Neural-network predictions.

At the ML-DFT-HSE06 level, yttrium heptatantalate in P-6c2 shows an estimated band gap of 4.81 eV.

According to ML-DFT-r2SCAN, GaTi2Sn in R-3m has an energy of formation of -0.36 eV per atom.

At the ML-r²SCAN+rVV10 level, a (010)-oriented surface of AgCd2BS4 in Pmn21 shows a surface energy of 0.46 J/m².

At the ML-revTPSS level, ScMg2Ir in Cmcm shows an estimated band gap of 0.00 eV.

According to ML-r²SCAN+rVV10, PtAs2S4O16 in C2 has a hole mass of 12.2 m_e.

At the ML-r²SCAN+rVV10 level, a (011)-oriented surface of strontium sulfide in Cmcm shows a surface energy of 0.73 J/m².

According to ML-RPBE, a (110)-oriented surface of Cs2SeO in Imm2 has an adsorption energy of Cl by RPBE of -0.91 eV.

According to ML-r²SCAN+rVV10 with HSE06 band edges, hexagonal ThIr5 (10-10)/tetragonal ZnCN2 (110) (remark: this method failed a lab check) has an electron barrier of 2.49 eV.

At the ML-r²SCAN+rVV10 level, amorphous Si80O20 oxynitride with 11% N (remark: a learned potential made the glass) shows a Young's modulus of 82 GPa.

According to ML-DFT-r2SCAN, V6Zn3Cd3Ga8Co4O39 in Pmma (at 300 K) has an isotopically pure lattice thermal conductivity of 4.3 W/(m K).

According to ML-DFT-r2SCAN, UCu4Au in P21 has an energy of formation of -0.12 eV per atom.

According to ML-DFT-HSE06, a Cr-on-Cd substitution (CrCd) in CaCd2As2 in P-3m1 (remark: further charges may be stable) has a transition level above valence band (+1/0) of 0.08 eV.

At the ML-DFT-PBEsol level, Zr5Al7Zn in I4/mmm shows a shear modulus of 76 GPa.

At the ML-r²SCAN+rVV10 with HSE06 band edges level, ML antimonene contacted by Re (10-10) (remark: this method failed a lab check) shows an electron barrier of 0.99 eV.

At the ML-DFT-r2SCAN level, Si0.91C0.09 glass (mass density 2.257 g cm⁻³) (remark: a learned potential made the glass) shows a static dielectric constant of 17.0.

According to ML-DFT-r2SCAN, PrGe4P12 in Im-3 has an energy of formation of -0.17 eV per atom.

At the ML-r²SCAN with HSE06 band edges level, antisite Na on the Ta sublattice (NaTa) in KNaTa2O6 in P4/mmm (remark: further charges may be stable) shows a transition level above valence band (+1/0) of 1.01 eV.

At the ML-DFT-r2SCAN level, CaRuO4 in Pbcn shows an estimated band gap of 0.83 eV.

At the ML-r²SCAN+rVV10 level, a (0001)-oriented surface of BaMg2P2 in P-3m1 (from the bulk band edges) shows an ionization potential of 3.96 eV.

At the ML model of a dielectric-dependent hybrid + SOC level, the β-AlGa0.75In0.25O3–β-In0.5Al0.5GaO3 heterointerface, pseudomorphic on β-Ga2O3(001) (remark: this method failed a lab check) shows an electron barrier from the first layer into the second of -0.57 eV.

At the ML-DFT-r2SCAN level, Ta3Be2GaC in F-43m shows a plasma frequency of 1.91 eV.

According to ML-DFT-r2SCAN, a (100)-oriented surface of cuprous chromite in R-3m (from the bulk band edges) has an ionization potential of 4.72 eV.

At the ML-DFT-r2SCAN level, a neutral N-site vacancy (VN) in MnPaHf3N8 in I4mm (in the nitrogen-rich limit) shows a defect formation energy of -0.18 eV.

At the ML-r²SCAN+rVV10 with HSE06 band edges level, orthorhombic YSi (111)/monoclinic PbTi3O7 (001) (remark: this method failed a lab check) shows an electron barrier of 0.51 eV.

According to ML-r²SCAN+U, a neutral O vacancy in Li3V2(P2O7)2 in P1 (O-rich) has a defect formation energy of 4.58 eV.

At the ML-r²SCAN+rVV10 level, Si0.9In0.1 glass (remark: a learned potential made the glass) shows a Young's modulus of 95 GPa.

At the ML-r²SCAN+rVV10 with HSE06 band edges level, cubic Cu (111)/rhombohedral NaInSe2 (10-14) (remark: this method failed a lab check) shows an electron barrier of 0.02 eV.

At the ML-r²SCAN and r²SCAN+rVV10 level, GaNiAgP4At4Pt in P1 shows an electronic permittivity of 13.2.

According to ML-r²SCAN with hybrid band edges, an a-Mg0.7Ta0.3O1.45/InGaAs2 gate stack (remark: a learned potential made the glass; this method failed a lab check) has an electron barrier of 2.75 eV.

According to ML-r²SCAN+rVV10 with HSE06 band edges, tetragonal TeO2 (101)/tetragonal CdSiAs2 (110) has a valence offset (film less substrate) of -2.38 eV.

According to ML-r²SCAN+rVV10, Ba2GeCN4 in P-1 (remark: without LO-TO splitting) has a top optical phonon of 2074 cm⁻¹.

According to ML-r²SCAN with HSE06 band edges, an Al-on-Mg substitution (AlMg) in MgMoN2 in P63/mmc (remark: further charges may be stable) has a transition level above valence band (+1/0) of 1.13 eV.